Task: estimate the ML-r2SCAN+U and HSE06 result for AgVF5 (C2/c).
Answer: static k value 8

Task: estimate the ML-r2SCAN result for the silver copper titanium telluride AgCu3TiTe4 (I4_1/amd).
Answer: static k value 12

Task: estimate the ML-r2SCAN result for CsRbGeF4 (P21/m).
Answer: static k value 7

Task: estimate the ML-r2SCAN+U and HSE06 result for the strontium cadmium oxide Sr4Cd3O9 (P321).
Answer: static k value 14

Task: estimate the ML-r2SCAN result for the yttrium gallium sulfide Y3Ga5S12 (P6_3).
Answer: static k value 13

Q: What does ML-r2SCAN give for ordered Li2Sn0.5Ge0.5O3 (P-1)?
A: The static k value is 13.

Task: estimate the ML-r2SCAN+U, with HSE06's ε∞ result for SrV2Fe2SbO10 (P21/c).
Answer: static k value 14

Q: What does ML-r2SCAN give for La6SeO12 (R-3)?
A: The static k value is 20.

Q: What does ML-r2SCAN and r2SCAN+rVV10 give for the rubidium dysprosium cadmium selenide RbDyCdSe3 (Cmcm)?
A: The static k value is 11.

Q: What does ML-r2SCAN+U+rVV10 and HSE06 give for MnHf2S6 (P-3m1)?
A: The static k value is 25.

Q: What does ML-r2SCAN give for HgFe2S3 (Fdd2)?
A: The static k value is 15.

Task: estimate the ML-r2SCAN+U, with HSE06's ε∞ result for the nickel hafnium oxide Ni2Hf3O8 (C2/m).
Answer: static k value 16

Task: estimate the ML-r2SCAN+rVV10 and HSE06 result for CaCrTeO6 (P-31c).
Answer: static k value 11

Task: estimate the ML-r2SCAN and r2SCAN+rVV10 result for C7H6N4O4 (P-1).
Answer: static k value 4.6

Task: estimate the ML-r2SCAN result for SrYCuS3 (P21/m).
Answer: static k value 13

Task: estimate the ML-r2SCAN result for antiperovskite Mg3SbN.
Answer: static k value 25

Q: What does ML-r2SCAN give for the barium fluoride Ba3F8 (Cm)?
A: The static k value is 14.

Q: What does ML-r2SCAN give for Mg2SiO4 (Pnma)?
A: The static k value is 7.

Q: What does ML-r2SCAN give for CaBAsO5 (P3_1)?
A: The static k value is 9.

Q: What does ML-r2SCAN give for the cesium lead zinc oxide Cs2PbZnO4 (I-4)?
A: The static k value is 12.

Q: What does ML-r2SCANh give for CaTeO4 (Pbcn)?
A: The static k value is 9.

Q: What does ML-r2SCAN+U+rVV10 and HSE06 give for the rubidium manganese fluoride RbMnF3 (P6_3cm)?
A: The static k value is 8.

Q: What does ML-r2SCAN give for Ra3Sr6Mn2H21Pd (P1)?
A: The static k value is 14.

Q: What does ML-r2SCAN and HSE06 give for KBa3Sn5SbO16 (P2_1/m)?
A: The static k value is 10.

Task: estimate the ML-r2SCAN+U, with HSE06's ε∞ result for the calcium gallium fluoride CaGaF5 (C2/m).
Answer: static k value 6.0

Task: estimate the ML-r2SCAN result for Ba3Sr3MgC3N6Cl8 (Cm).
Answer: static k value 9

Task: estimate the ML-r2SCAN result for ordered CaWSe1.6S2.4 (I4_1/amd).
Answer: static k value 8

Task: estimate the ML-r2SCAN result for CsCa4C4SO5F15 (P1).
Answer: static k value 5.4

Task: estimate the ML-r2SCAN and HSE06 result for Eu2GeSe4 (P2_1).
Answer: static k value 12

Task: estimate the ML-r2SCAN0 result for Sr3Hf3H4SeO10 (Cm).
Answer: static k value 13

Q: What does ML-r2SCANh give for ordered YAl0.25In0.75GaN3 (Cc)?
A: The static k value is 15.

Task: estimate the ML-r2SCAN+U and HSE06 result for Mn3TeO8 (P6_3mc).
Answer: static k value 12